compound & space group & case & functional & remark & result \\
\hline
Sn2Au4BiGe3 & P-4m2 & - & ML-r²SCAN & probably metallic, and in good metals electrons carry most of the heat & minimum lattice thermal conductivity 0.352 W/(m K) \\
a-La-K-O (cation ratio La:K = 73:27) & - & - & ML-r2SCAN+rVV10 & a learned potential made the glass & mean coordination of the cations 5.82 \\
Dy2CoGa8 & P4/mmm, no. 123 & - & ML-r²SCAN & - & elastic constant (C44) 50.2 GPa \\
RbK2InBr4 & P2/m & - & ML-r²SCAN & - & r2SCAN gap without the coupling 3.47 eV \\
Al3Si4Sb3 & P21, no. 4 & - & ML-r2SCAN+rVV10 shifted to the HSE06 gap & - & direct absorption at 589 nm 1.7 per μm \\
Ca5La2O8 & Immm, no. 71 & - & ML-r²SCAN & - & electronic polarisability 25.7 Å³ per formula unit \\
CoTa5N6 & Immm, no. 71 & - & ML-r²SCAN & - & interband ε2 (1.5 eV) 32.1 \\
Sm2YScS6 & P21/c, no. 14 & at T = 300 K & ML-r²SCAN & - & frequency below which heat is carried (90%) 170 cm-1 \\
Er3Au3Bi8 & Immm & - & ML-r²SCAN & - & interband ε2 (1.5 eV) 34.0 \\
KPt4Ge2 & P42/mnm, no. 136 & - & ML-r²SCAN & - & states at Fermi level 0.357 per eV per atom \\
Ga3V2Rh & P1, no. 1 & - & ML-r²SCAN & - & hydrostatic bulk modulus 129 GPa \\
MgCdGe2P4 & P-1, no. 2 & - & ML-r²SCAN & - & vibrational free energy (1000 K) -323 meV/atom \\